Surrogate-model predictions

compound, space group, system, method, remark, result
α-quartz SiO2, -, empty Si lattice site directly beside the N_O substitutional defect, ML-predicted HSE06, shallow levels aren't counted, E(-1/-3) − E_VBM 5.39 eV
monoclinic HfO2, P21/c, Ca_Hf-Be_i complex, ML-predicted HSE06, -, binding energy (positive if they attract) (Fermi level at mid-gap) 1.49 eV
Ge, -, "Si_i(+1), diamond-cubic", estimated r2SCAN, -, energy barrier for diffusion (excluding formation) 0.73 eV
wurtzite AlN, P63mc, substitutional Ta on the Al site with substitutional O on the N site as its nearest neighbour, ML-predicted HSE06, -, pair binding energy (O_N(-1) + Ta_Al(0) → O_N–Ta_Al(-1)) 1.78 eV
zinc-blende GaSb, -, La_Ga-Be_i pair, ML-HSE06, -, binding energy when E_F lies at the conduction band's bottom 0.26 eV
bixbyite In2O3, Ia-3, 1NN complex of the Na_In substitutional defect with the Li_i defect, ML-estimated HSE06, shallow levels aren't counted, transition level above valence band (+1/0) 0.5 eV
2H-MoS2, P63/mmc, nearest-neighbor pair of a Na_i interstitial and a K_i interstitial, ML-estimated HSE06, -, binding energy (positive if they attract) (K_i(+1) + Na_i(+1) → K_i–Na_i(+2)) -0.34 eV
monoclinic ZrO2, -, diffusing Nb interstitials with charge +2, estimated r2SCAN, -, long-range migration barrier 2.57 eV
alpha-Al2O3, R-3c, complex of a La_Al substitution and a Mn interstitial, ML-estimated HSE06, -, binding energy (positive if they attract) (La_Al(0) + Mn_i(-1) → La_Al–Mn_i(-1)) 0.48 eV
MgO, Fm-3m, nearest-neighbor pair of phosphorus substituting for magnesium and sodium substituting for magnesium, ML-estimated HSE06, shallow levels aren't counted, (+2/0) level measured from the valence band maximum 3.3 eV
HfZrO4, Pc, "P on Zr's site next to Si on Hf's site, an ordered alloy", ML-predicted HSE06, -, binding energy (positive if they attract) (Fermi level at the conduction band's bottom) -0.6 eV
silicon, -, "extra, interstitial Cu atom beside Ca in place of one Si atom", ML-estimated HSE06, -, binding energy of the complex formed via Ca_Si(-1) + Cu_i(+1) → Ca_Si–Cu_i(0) 1.05 eV
GeO2, -, "+5 state of mobile interstitial As, rutile", ML-HSE06, -, activation energy for migration 1.18 eV
Si2N2O, Cmc21, As_O-F_O complex, ML-estimated HSE06, shallow levels aren't counted, 0/-2 level below the conduction band minimum 2.22 eV
cubic Y2O3, -, S substituting for O next to Sn in place of one Y atom, estimated HSE06, shallow levels aren't counted, +1/-1 level relative to the VBM 4.02 eV
β-Ga2O3, C2/m, complex of Se in place of one O atom and interstitial O, ML-estimated HSE06, shallow levels aren't counted, +4/+2 charge-state transition energy above the VBM 0.88 eV